Compound	Method	Remark	Result
cubic ScPdSb(110) with an orthorhombic PtGe2(010) overlayer	ML-r2SCAN+rVV10 with HSE06 band edges	this method failed a lab check	ΦBn 0.46 eV
a-Sc-Si-Al-O (cation ratio Sc:Si:Al = 43:37:20)	an ML model of a learned potential	-	mass density 3.00 g/cm3